Approximate values from a learned model for known or invented materials (not first-principles results).

| crystal | symmetry | case | method | remark | result |
|---|---|---|---|---|---|
| trigonal CrIn₂N₄P₃Sn₂ | P3m1 | - | ML-DFT (r2SCAN) | - | formation energy -0.2 eV per atom |
| La2Mg4RhCu | Amm2 | - | ML-DFT (r2SCAN) | - | predicted band gap 0.0 eV |
| triclinic O₄₉Te₂₄ | P1 | - | ML-r2SCAN+rVV10 | - | electron effective mass 4 electron masses |
| PbTiO₃/LaAl₀.₇₅Sc₀.₂₅O₃ heterojunction on a (001) Ba₀.₅Pb₀.₅SnO₃ substrate | - | - | an ML model of a dielectric-dependent hybrid with spin–orbit coupling | this method failed a lab check | electron barrier from the first layer into the second 2.5 eV |
| monoclinic GeHfO₄ | P2/c | - | ML-DFT (r2SCAN) | - | hole mass 2.7 m_e |
| Li4ZnGa2Cu6Au2 | Cmmm | - | ML-r2SCAN, quasi-harmonic to first order | - | mean linear thermal expansion at 300 K by r2SCAN 22 10⁻⁶/K |
| Cs2CdSnTe4 | C2/c | - | ML-r2SCAN+rVV10 | - | predicted band gap 0.9 eV |
| Tl3CdH5 | I4/mcm | H vacancy | ML-hybrid DFT (HSE06) | further charges may be stable | transition level above valence band (+1/0) 1.3 eV |